Task: estimate the ML-r2SCAN meta-GGA result for the (110) Ag5 Pd1 Zn6 surface [Immm].
Answer: workfunction 4.53 eV

Q: What does ML-r2SCAN+rVV10 give for face-centered cubic Ag(110) on orthorhombic CsS(011), fit 4 (remark: this method failed a lab check)?
A: The work of separation is 0.50 J m⁻².